Estimated by a model fitted to DFT

Pa-3 MgSe2(110) on Fm-3m Mg2Sn(110) by ML-estimated r2SCAN+rVV10 → work of separation 1.57 J/m²
orthorhombic PtO$_2$(010) with a tetragonal TaTe$_4$(100) overlayer by ML-estimated r2SCAN+rVV10 (remark: this method failed a lab check: work of separation) → work of separation 1.04 J/m²
cubic KBr(100) with an orthorhombic RbO(011) overlayer by ML-estimated r2SCAN+rVV10 → work of separation 0.23 J/m²
Im-3m V(111) on P63/mmc Hf(0001) by ML-estimated r2SCAN+rVV10 → work of separation 4.14 J/m²
orthorhombic HfGeTe$_4$(010) with a defect chalcopyrite ZnIn$_2$Se$_4$(100) overlayer by ML-estimated r2SCAN+rVV10 → work of separation 0.17 J/m²
I41/amd HfSiO4(110) on I-42m Cu2CdSiTe4(001) by ML-estimated r2SCAN+rVV10 → work of separation 0.35 J/m²
orthorhombic Pt$_2$Ge$_3$(201) with a CaCu5-type ThIr$_5$(10-10) overlayer by ML-estimated r2SCAN+rVV10 → work of separation 3.41 J/m²
orthorhombic YAlO$_3$(001) with a γ-Sr$_2$GeSe$_4$(100) overlayer by ML-estimated r2SCAN+rVV10 → work of separation 0.7 J/m²
I4/mmm VNi3(112) on Fm-3m Pt(100) by ML-estimated r2SCAN+rVV10 → work of separation 5.01 J/m²
orthorhombic PdS$_2$(001) with a hexagonal MnSb(10-10) overlayer by ML-estimated r2SCAN+rVV10 (remark: this method failed a lab check: work of separation) → work of separation 0.37 J/m²
Ru(0001)/La-terminated La$_2$SiO$_5$(010) interface by ML-estimated r2SCAN+rVV10 (remark: this method failed a lab check: a work of adhesion's change between two substrates) → work of separation 1.13 J/m²
cubic BeS(110) with a cubic ScF$_3$(110) overlayer by ML-estimated r2SCAN+rVV10 → work of separation 0.78 J/m²